Properties predicted by machine learning for possibly hypothetical materials

With ML-DFT-HSE06, we obtain for Ac4Mn3GeRhO14 in #6 a predicted bandgap energy of 1.23 eV.

Calculations on Cu2Hf2O5 in P-1 with ML-DD-RSH-CAM yield a predicted bandgap energy of 3.82 eV.

Calculations on Zn2Sc3YS8 in #166 with ML-DFT-HSE06 yield a predicted bandgap energy of 1.87 eV.

Calculations on AlPaSn2O8 in #119 with ML-DFT-HSE06 yield a predicted bandgap energy of 4.19 eV.

Calculations on ZrSiAs2 in #6 with ML-DFT-HSE06 yield a predicted bandgap energy of 0.00 eV.

With ML-DFT-HSE06, we obtain for SrZnOS in Cmc21 a predicted bandgap energy of 3.75 eV.

With ML-DFT-HSE06, we obtain for NaAlCdTeO5 in P-1 a predicted bandgap energy of 4.05 eV.

With ML-DD-r2SCANH with spin-orbit coupling, we obtain for CaB2TeO6 in P-31c a predicted bandgap energy of 4.93 eV.

With ML-DFT-HSE06, we obtain for Na2Zn2SiS5 in P21 a predicted bandgap energy of 4.00 eV.

Calculations on BiMg7Al8Sb16 in P1 with ML-HSEsol yield a predicted bandgap energy of 0.17 eV.

Calculations on NiTiWO6 in P42nm with ML-DFT-HSE06 yield a predicted bandgap energy of 3.31 eV.

With ML-G0W0 with spin-orbit coupling, we obtain for MgW4N2Cl2F18 in R3 a predicted bandgap energy of 6.32 eV.

Calculations on C20H15BrO3S in #4 with ML-DFT-HSE06 yield a predicted bandgap energy of 3.77 eV.

With ML-PBE0, we obtain for Na8Li8Sr7VF48 in #149 a predicted bandgap energy of 3.35 eV.

Calculations on Mn11Zn2Cd9CuNi7 in #65 with ML-DFT-HSE06 yield a predicted bandgap energy of 0.00 eV.

With ML-DFT-HSE06, we obtain for NaCr2SnO8 in #12 a predicted bandgap energy of 0.04 eV.

With ML-DFT-HSE06, we obtain for ZnSc2TlO in #123 a predicted bandgap energy of 0.00 eV.

With ML-DFT-HSE06, we obtain for Li4NiSO6 in #5 a predicted bandgap energy of 5.01 eV.

With ML-DFT-HSE06, we obtain for CaMgO2 in #166 a predicted bandgap energy of 5.98 eV.

With ML-DFT-HSE06, we obtain for Mg5CaO6 in #12 a predicted bandgap energy of 6.24 eV.

Calculations on La2YSc4InO12 in #26 with ML-GW (G0W0 from HSE06) yield a predicted bandgap energy of 6.51 eV.

With ML-DFT-HSE06, we obtain for MnIrSb6 in #5 a predicted bandgap energy of 0.00 eV.

Calculations on CsNaPH in P3m1 with ML-DFT-HSE06 yield a predicted bandgap energy of 1.99 eV.

With ML-DFT-HSE06, we obtain for C18H14O4S3 in P-1 a predicted bandgap energy of 2.59 eV.

Calculations on InBiO2S in Cmcm with ML-DFT-HSE06 yield a predicted bandgap energy of 2.47 eV.

Calculations on Na5Mn2Al2Se2S6 in #5 with ML-DFT-HSE06 yield a predicted bandgap energy of 0.37 eV.

With ML-DFT-HSE06, we obtain for ordered Mg0.5Zn0.5HfRh2 in #166 a predicted bandgap energy of 0.00 eV.

Calculations on BaGdNi9Te5 in #157 with ML-DFT-HSE06 yield a predicted bandgap energy of 0.00 eV.

With ML-DFT-HSE06, we obtain for NaAgPd2Cl4 in #23 a predicted bandgap energy of 1.86 eV.

With ML-DFT-HSE06, we obtain for Li2LaSbO4 in #10 a predicted bandgap energy of 2.20 eV.

Calculations on Al5In3O12 in Fm-3m with ML-DFT-HSE06 yield a predicted bandgap energy of 4.08 eV.

Calculations on K2LuF5 in #63 with ML-DFT-HSE06 yield a predicted bandgap energy of 7.88 eV.